Estimates for ideal, clean interfaces

At the ML-estimated r2SCAN+rVV10 level, the Dy(0001)/WTe2(001) interface shows an interface separation energy of 1.73 J m-2.

According to ML-estimated r2SCAN+rVV10, the PrCd(100)/AlB2(10-12) interface has an interface separation energy of 3.09 J m-2.

At the ML-estimated r2SCAN+rVV10 level, Pnnm Pd2B(110) on P63/mmc Ta2GaC(0001) shows an interface separation energy of 4.01 J m-2.

At the ML-estimated r2SCAN+rVV10 level, the Sb(0001)/Rb2P3(111) interface (remark: this method failed a lab check: work of separation) shows an interface separation energy of 0.38 J m-2.

According to ML-estimated r2SCAN+rVV10, the TlErS2(0001)/LiF(100) interface has an interface separation energy of 0.17 J m-2.

According to ML-estimated r2SCAN+rVV10, the Ta2Ni(110)/Sc2C(01-11) interface has an interface separation energy of 3.48 J m-2.

According to ML-estimated r2SCAN+rVV10, the RuB2(110)/ScF3(110) interface (remark: this method failed a lab check: work of separation) has an interface separation energy of 0.98 J m-2.

At the ML-estimated r2SCAN+rVV10 level, the TaB2(0001)/PrHg(100) interface shows an interface separation energy of 3.71 J m-2.